{"compound": "La2SiO5 (−101) (X1 oxyorthosilicate structure) covered by Ga (010)", "method": "ML-r2SCAN+rVV10 with HSE06 band edges", "electron barrier [eV]": 2.64}
{"compound": "LiAlO2 (100) (γ-LiAlO2 structure) covered by Cu3Au (111)", "method": "ML-r2SCAN+rVV10 with HSE06 band edges", "electron barrier [eV]": 2.71}
{"compound": "YPO4 (100) (zircon structure) covered by Ir (111)", "method": "ML-r2SCAN+rVV10 with HSE06 band edges", "electron barrier [eV]": 4.24}
{"compound": "YVO4 (110) (zircon structure) covered by Ir (111)", "method": "ML-r2SCAN+rVV10 with HSE06 band edges", "electron barrier [eV]": 0.72}
{"compound": "LiGaO2 (100) (β-NaFeO2 structure) covered by Cu (111)", "method": "ML-r2SCAN+rVV10 with HSE06 band edges", "electron barrier [eV]": 1.95}
{"compound": "Fe(110) on BaSO4(001) (baryte structure)", "method": "ML-r2SCAN+rVV10 with HSE06 band edges", "electron barrier [eV]": 3.59}
{"compound": "Rh(001) on MgO(110) (rock salt structure)", "method": "ML-r2SCAN+rVV10 with HSE06 band edges", "electron barrier [eV]": 3.37}
{"compound": "NaTaO3 (120) (orthorhombic perovskite structure) covered by CuAu (101)", "method": "ML-r2SCAN+rVV10 with HSE06 band edges", "electron barrier [eV]": 0.38}
{"compound": "GeO2 (101) (rutile structure) covered by W (110)", "method": "ML-r2SCAN+rVV10 with HSE06 band edges", "electron barrier [eV]": 0.50}
{"compound": "Hf-terminated SrHfO3 (101) (orthorhombic perovskite structure) covered by Cu (111)", "method": "ML-r2SCAN+rVV10 with HSE06 band edges", "electron barrier [eV]": 2.67}
{"compound": "Sr(111) on SrO(001) (rock salt structure)", "method": "ML-r2SCAN+rVV10 with HSE06 band edges", "electron barrier [eV]": 0.87}
{"compound": "Ti(0001) on TiO2(001) (brookite structure)", "method": "ML-r2SCAN+rVV10 with HSE06 band edges", "electron barrier [eV]": 0.25}